Estimated by a model fitted to DFT

crystal; method; remark; result
orthorhombic V2MoO8 (010) with a cubic ScPt3 (110) overlayer; surrogate r²SCAN+rVV10; this method failed a lab check: work of separation; work of interfacial separation 2.5 J/m²
orthorhombic NiGe (101) with a cubic Nb3Sn (110) overlayer; surrogate r²SCAN+rVV10; -; work of interfacial separation 4.4 J/m²
tetragonal ZrH2 (101) with a CsCl-type HoMg (110) overlayer; surrogate r²SCAN+rVV10; -; work of interfacial separation 2 J/m²
tetragonal Hf3Te2 (001) with a face-centered cubic Al (110) overlayer; surrogate r²SCAN+rVV10; -; work of interfacial separation 0.4 J/m²
P4/mmm MnAl(001) on P6/mmm LaCu2(0001); surrogate r²SCAN+rVV10; -; work of interfacial separation 3 J/m²
P4/nmm HfSiS(001) on I4/mcm Ba3SiO5(001); surrogate r²SCAN+rVV10; this method failed a lab check: work of separation; work of interfacial separation 0.4 J/m²
Pa-3 MgSe2(100) on P212121 BeO2H2(001); surrogate r²SCAN+rVV10; -; work of interfacial separation 0.9 J/m²
monoclinic CoGe (001) with a hexagonal Dy (0001) overlayer; surrogate r²SCAN+rVV10; -; work of interfacial separation 3.8 J/m²
Fm-3m Au(111) on Pm-3m HfIr3(110); surrogate r²SCAN+rVV10; -; work of interfacial separation 3.4 J/m²
tetragonal BaTiO3 (110) with a rhombohedral CuInO2 (11-20) overlayer; surrogate r²SCAN+rVV10; -; work of interfacial separation 1.5 J/m²
tetragonal WB (001) with an orthorhombic ZrSi (010) overlayer; surrogate r²SCAN+rVV10; -; work of interfacial separation 3.7 J/m²
orthorhombic Sb2Se3 (101) with a cubic BaSnO3 (100) overlayer; surrogate r²SCAN+rVV10; -; work of interfacial separation 0.6 J/m²
tetragonal Ta4N5 (100) with a bct In (001) overlayer; surrogate r²SCAN+rVV10; -; work of interfacial separation 1.6 J/m²
Fm-3m TaC(100) on I41/a CaMoO4(001); surrogate r²SCAN+rVV10; this method failed a lab check: work of separation; work of interfacial separation 1.4 J/m²
P63/mmc Re(0001) on Fm-3m Ag(100); surrogate r²SCAN+rVV10; -; work of interfacial separation 3.2 J/m²
CoAl (110) deposited on Fe2P-structured Pd2Si (10−11); surrogate r²SCAN+rVV10; this method has passed no lab check, and failed one on pairs that react; work of separation (WoS) 3.1 J/m²
orthorhombic SrZnO2 (001) with a tetragonal Ba2ZrO4 (110) overlayer; surrogate r²SCAN+rVV10; -; work of interfacial separation 1.4 J/m²
cubic LaH2 (111) with a tetragonal TiH2 (101) overlayer; surrogate r²SCAN+rVV10; -; work of interfacial separation 1.2 J/m²
WC-type ZrTe (10-10) with a hexagonal WC (11-20) overlayer; surrogate r²SCAN+rVV10; -; work of interfacial separation 1.3 J/m²
R-3m Pt3Te4(0001) on P42/mnm TaO2(110); surrogate r²SCAN+rVV10; -; work of interfacial separation 0.6 J/m²
cubic SrTl (110) with an orthorhombic VB (010) overlayer; surrogate r²SCAN+rVV10; -; work of interfacial separation 2.3 J/m²
rhombohedral CaCN2 (11-20) with an orthorhombic CuSe2 (010) overlayer; surrogate r²SCAN+rVV10; this method failed a lab check: work of separation; work of interfacial separation 0.4 J/m²
orthorhombic perovskite GdGaO3 (001) with a MgCu2-type HfMo2 (110) overlayer; surrogate r²SCAN+rVV10; this method failed a lab check: work of separation; work of interfacial separation 3.2 J/m²
cubic MnO (100) with a tetragonal CdZnTe2 (001) [zincblende (100)] overlayer; surrogate r²SCAN+rVV10; -; work of interfacial separation 0.7 J/m²
pyrochlore Gd2Ti2O7 (100) with an α-Co2Si (100) overlayer; surrogate r²SCAN+rVV10; this method failed a lab check: work of separation; work of interfacial separation 1.5 J/m²
Nb (110) deposited on W5Si3-structured W5Si3 (101); surrogate r²SCAN+rVV10; this method has passed no lab check, and failed one on pairs that react; work of separation (WoS) 4.4 J/m²
β-Co (111) with a cubic Pd13Te3 (100) overlayer; surrogate r²SCAN+rVV10; -; work of interfacial separation 3.1 J/m²
tetragonal Ba2ZnN2 (101) with a hexagonal Mg (10-10) overlayer; surrogate r²SCAN+rVV10; this method failed a lab check: work of separation; work of interfacial separation 0.7 J/m²
NaCl-type NaI (100) with a cubic CsF (100) overlayer; surrogate r²SCAN+rVV10; -; work of interfacial separation 0.3 J/m²
hexagonal Co (10-10) with a cubic Mo3Ge (100) overlayer; surrogate r²SCAN+rVV10; -; work of interfacial separation 4.1 J/m²
defect chalcopyrite ZnIn2Se4 (100) with a tetragonal Ba2CaWO6 (001) overlayer; surrogate r²SCAN+rVV10; -; work of interfacial separation 0.4 J/m²
P63/mmc Zn(0001) on Pnma Sr2Sn(100); surrogate r²SCAN+rVV10; this method failed a lab check: work of separation; work of interfacial separation 1.1 J/m²